Task: estimate the ML-r²SCAN+rVV10 result for the lithium manganese sulfide Li2MnS3 (space group C2/m).
Answer: hole effective mass 1.1 m_0

Task: estimate the ML-r²SCAN+rVV10 result for the potassium tin oxide K2Sn2O3 (space group P212121).
Answer: hole effective mass 0.9 m_0

Task: estimate the ML-DFT (r2SCAN) result for the strontium copper oxide Sr3Cu2O4 (space group C2/c).
Answer: hole effective mass 10 m_0

Q: What does ML-DFT (r2SCAN) give for Fr2RhBr2F4 (space group I4/mmm)?
A: The hole effective mass is 5 m_0.

Q: What does ML-r²SCAN+rVV10 give for the rubidium thallium magnesium telluride RbTlMgTe3 (space group P21/m)?
A: The hole effective mass is 0.9 m_0.

Q: What does ML-r²SCAN+rVV10 give for N12H17PS (space group P1)?
A: The hole effective mass is 12 m_0.

Task: estimate the ML-DFT (r2SCAN) result for the strontium hafnium molybdenum oxide Sr3HfMoO8 (space group C2).
Answer: hole effective mass 3 m_0

Task: estimate the ML-HSE06 with spin-orbit coupling where it matters, averaged at 300 K, over all directions result for Ti3In2Si3N10 (space group Cc).
Answer: HSE06 mean hole effective mass mh* 1.9 m_0

Q: What does ML-DFT (r2SCAN) give for ordered Hg0.5Cd0.5SiAs2 (space group Pc)?
A: The hole effective mass is 0.4 m_0.

Task: estimate the ML-r²SCAN+rVV10 result for the lithium strontium bromide LiSrBr3 (space group C2/c).
Answer: hole effective mass 3.0 m_0

Task: estimate the ML-r²SCAN+rVV10 result for Ba12CoHf10TaO36 (space group R3m).
Answer: hole effective mass 8 m_0

Task: estimate the ML-r²SCAN+rVV10, without spin-orbit coupling, averaged at 300 K, over all directions result for the silver magnesium indium sulfide AgMgInS3 (space group Cm).
Answer: average hole effective mass 1.0 m_0

Task: estimate the ML-r²SCAN+rVV10 result for the cesium beryllium mercury phosphide Cs2BeHgP2 (space group Ibam).
Answer: hole effective mass 0.6 m_0

Task: estimate the ML-DFT (r2SCAN) result for the calcium rhodium tantalum oxide Ca2RhTaO6 (space group P21/c).
Answer: hole effective mass 3 m_0

Task: estimate the ML-DFT (r2SCAN) result for the silver beryllium gallium oxide AgBe2GaO4 (space group C2/m).
Answer: hole effective mass 1.7 m_0

Task: estimate the ML-r²SCAN+rVV10 result for the cesium copper neptunium selenide CsCuNpSe3 (space group Cmcm).
Answer: hole effective mass 2.0 m_0

Q: What does ML-r²SCAN+rVV10 give for the cesium zinc titanium sulfide Cs2ZnTiS4 (space group Fddd)?
A: The hole effective mass is 2.1 m_0.

Task: estimate the ML-DFT (r2SCAN) result for the calcium molybdenum nitride Ca3MoN4 (space group Pnma).
Answer: hole effective mass 2.8 m_0

Task: estimate the ML-DFT (r2SCAN) result for the gadolinium tungsten oxide Gd2WO6 (space group P212121).
Answer: hole effective mass 12 m_0

Q: What does ML-r²SCAN+rVV10 give for ordered InSe0.5S0.5 (space group P-6m2)?
A: The hole effective mass is 0.4 m_0.

Q: What does ML-HSE06 with spin-orbit coupling where it matters, averaged at 300 K, over all directions give for Zn3Ga2Ge3N8 (space group P-4)?
A: The HSE06 mean hole effective mass mh* is 1.1 m_0.

Task: estimate the ML-DFT (r2SCAN) result for the silver rubidium mercury fluoride AgRb2HgF6 (space group P21/c).
Answer: hole effective mass 1.8 m_0

Q: What does ML-r²SCAN+rVV10 give for HgGaTeCl (space group P3m1)?
A: The hole effective mass is 0.5 m_0.

Q: What does ML-DFT (r2SCAN) give for NaSr3NpSnO9 (space group P-1)?
A: The hole effective mass is 5 m_0.

Task: estimate the ML-DFT (r2SCAN) result for K2Hg2W3O12 (space group P21/c).
Answer: hole effective mass 4 m_0

Q: What does ML-DFT (r2SCAN) give for the rubidium platinum carbide Rb2PtC6 (space group Fm-3m)?
A: The hole effective mass is 2.0 m_0.

Task: estimate the ML-HSE06 with spin-orbit coupling where it matters, averaged at 300 K, over all directions result for CuHg3Be3AlTe8 (space group P-4).
Answer: HSE06 mean hole effective mass mh* 0.4 m_0

Q: What does ML-r²SCAN+U give for Li2Mn3(BO3)3 (space group P-1)?
A: The hole effective mass is 8 m_0.

Task: estimate the ML-DFT (r2SCAN) result for BiV2SbO8 (space group C2).
Answer: hole effective mass 2.8 m_0

Task: estimate the ML-DFT (r2SCAN) result for the cesium sodium rhenium hydride CsNaReH9 (space group Pnma).
Answer: hole effective mass 8 m_0

Q: What does ML-r²SCAN+rVV10 give for LuMg2ScAg2Se6 (space group P21/m)?
A: The hole effective mass is 0.6 m_0.

Task: estimate the ML-DFT (r2SCAN) result for Al2RuVO6 (space group R32).
Answer: hole effective mass 5 m_0